Surrogate-model predictions for known or invented materials:

SrCu$_2$Mg$_2$ (#139) / ML-r2SCAN / minimum plasma frequency: 5.30 eV
Sr$_7$Bi$_3$N$_2$ (#14) / ML-r2SCAN+rVV10 / minimum plasma frequency: 1.10 eV
Rh3Ir2Pt3 (Immm) / ML-r2SCAN / minimum plasma frequency: 6.67 eV
Zr6NbZnC5 (P-42m) / ML-r2SCAN / minimum plasma frequency: 1.83 eV
Sr$_3$Mg$_6$Zn$_6$Pt$_2$ (#119) / ML-r2SCAN / minimum plasma frequency: 3.39 eV
CaSrGa2Al2 (P4mm) / ML-r2SCAN / minimum plasma frequency: 1.13 eV
MnCr$_2$Se$_6$ (#12) / ML-r2SCAN+rVV10 / minimum plasma frequency: 2.21 eV
NbIrPd$_2$ (#38) / ML-r2SCAN / minimum plasma frequency: 2.28 eV
LaPt$_2$Cu$_4$ (#139) / ML-r2SCAN / minimum plasma frequency: 3.74 eV
Cs$_4$Cu$_3$F$_{10}$ (#139) / ML-r2SCAN / minimum plasma frequency: 0.04 eV
Sr$_2$Zr$_2$Ni$_3$As$_3$PdSe (#164) / ML-r2SCAN / minimum plasma frequency: 0.51 eV
Mg$_3$Ta$_2$N$_4$ (#8) / ML-r2SCAN / minimum plasma frequency: 1.10 eV
Ba$_2$IrPt$_5$ (#63) / ML-r2SCAN / minimum plasma frequency: 1.64 eV
Ti$_4$Sb$_2$BiP (#164) / ML-r2SCAN / minimum plasma frequency: 1.77 eV
V$_3$CuRu$_4$ (#166) / ML-r2SCAN / minimum plasma frequency: 2.36 eV
Nb6V2FeRu3 (Pnma) / ML-r2SCAN / minimum plasma frequency: 2.84 eV